Approximate values from a learned model for possibly hypothetical materials.

When CFGe (C2/m, no. 12) is calculated with ML-r2SCAN, the ΔE(VB1–VB2) is 1.054 eV.
We ran ML-r2SCAN+rVV10 on AsBa$_{3}$P (Cmmm, no. 65) and found that its ΔE(VB1–VB2) is 0.191 eV.
When Ca$_{4}$MnO$_{5}$ (R-3m, no. 166) is calculated with ML-r2SCAN, the ΔE(VB1–VB2) is 0.004 eV.
When CdLa$_{2}$O$_{12}$Pr$_{4}$Ti (P-6, no. 174) is calculated with ML-r2SCAN, the ΔE(VB1–VB2) is 0.001 eV.
We ran ML-r2SCAN+rVV10 on ClCsF$_{2}$Tl$_{2}$ (P2$_{1}$/m, no. 11) and found that its ΔE(VB1–VB2) is 0.158 eV.
When CaCsF$_{10}$GaSi (P-1, no. 2) is calculated with ML-r2SCAN, the ΔE(VB1–VB2) is 0.006 eV.
When AlHMgSn (P3m1, no. 156) is calculated with ML-r2SCAN, the ΔE(VB1–VB2) is 0.012 eV.
When RbNaYCl5 (C2/c) is calculated with ML-r2SCAN+rVV10, the ΔE(VB1–VB2) is 0.002 eV.
We ran ML-r2SCAN on CuF$_{4}$Sr (I4/mcm, no. 140) and found that its ΔE(VB1–VB2) is 0.002 eV.
We ran ML-r2SCAN on AlH$_{9}$InRb$_{3}$ (Pmm2, no. 25) and found that its ΔE(VB1–VB2) is 0.132 eV.
We ran ML-r2SCAN on Ca$_{2}$Li$_{3}$NaO$_{6}$ (C2/m, no. 12) and found that its ΔE(VB1–VB2) is 0.014 eV.
When AgO$_{4}$Se (R-3, no. 148) is calculated with ML-r2SCAN, the ΔE(VB1–VB2) is 0.003 eV.
When Sr3CeSn2O9 (P-3m1) is calculated with ML-r2SCAN, the ΔE(VB1–VB2) is 0.002 eV.
We ran ML-r2SCAN on Al$_{3}$BrGe$_{3}$O$_{12}$Sr$_{4}$ (P-43n, no. 218) and found that its ΔE(VB1–VB2) is 0.112 eV.
When H$_{6}$N$_{8}$O$_{3}$PbSe$_{2}$ (P2$_{1}$/c, no. 14) is calculated with ML-r2SCAN+rVV10, the ΔE(VB1–VB2) is 0.000 eV.
We ran ML-r2SCAN on strontium aluminum fluoride (SrAlF$_{5}$) (P2$_{1}$, no. 4) and found that its ΔE(VB1–VB2) is 0.004 eV.
When Ba$_{3}$NiO$_{9}$TiW (P6$_{3}$mc, no. 186) is calculated with ML-r2SCAN, the ΔE(VB1–VB2) is 0.000 eV.
When Si2H6AlCl3Se (Pbcm, #57) is calculated with ML-r2SCAN+rVV10, the ΔE(VB1–VB2) is 0.002 eV.
We ran ML-r2SCAN on Cs$_{2}$O$_{19}$Rb$_{3}$Sc$_{5}$W$_{3}$ (P-1, no. 2) and found that its ΔE(VB1–VB2) is 0.007 eV.
When LaO$_{6}$Sr$_{2}$Ta (P2$_{1}$/c, no. 14) is calculated with ML-r2SCAN, the ΔE(VB1–VB2) is 0.000 eV.
We ran ML-r2SCAN+rVV10 on Se$_{2}$TeTl$_{2}$ (Cmc2$_{1}$, no. 36) and found that its ΔE(VB1–VB2) is 0.093 eV.
When Au$_{2}$LaSn$_{2}$Ta (Pmn2$_{1}$, no. 31) is calculated with ML-r2SCAN, the ΔE(VB1–VB2) is 0.040 eV.
We ran ML-r2SCAN on C$_{12}$H$_{14}$Cl$_{2}$O$_{4}$ (C2/c, no. 15) and found that its ΔE(VB1–VB2) is 0.003 eV.
We ran ML-r2SCAN+rVV10 on C$_{2}$N$_{5}$O$_{3}$PSn$_{8}$ (P2$_{1}$/c, no. 14) and found that its ΔE(VB1–VB2) is 0.016 eV.
We ran ML-r2SCAN on CuS$_{2}$Y (C2/c, no. 15) and found that its ΔE(VB1–VB2) is 0.003 eV.
We ran ML-r2SCAN on Lu$_{2}$O$_{5}$Zn$_{2}$ (Pnnm, no. 58) and found that its ΔE(VB1–VB2) is 0.010 eV.
When I$_{6}$La$_{2}$N$_{2}$ScY (P-1, no. 2) is calculated with ML-r2SCAN+rVV10, the ΔE(VB1–VB2) is 0.062 eV.
When Bi$_{2}$Br$_{7}$Rb (P-1, no. 2) is calculated with ML-r2SCAN+rVV10, the ΔE(VB1–VB2) is 0.003 eV.
We ran ML-r2SCAN on Sb(SeO3)Cl (Pnma) and found that its ΔE(VB1–VB2) is 0.000 eV.
We ran ML-r2SCAN on LuNpO$_{8}$Tl$_{2}$ (Cmmm, no. 65) and found that its ΔE(VB1–VB2) is 0.234 eV.
We ran ML-r2SCAN+rVV10 on P$_{4}$SiSr$_{2}$ (Pnma, no. 62) and found that its ΔE(VB1–VB2) is 0.005 eV.
When Cl$_{6}$KRbRu (P312, no. 149) is calculated with ML-r2SCAN+rVV10, the ΔE(VB1–VB2) is 0.574 eV.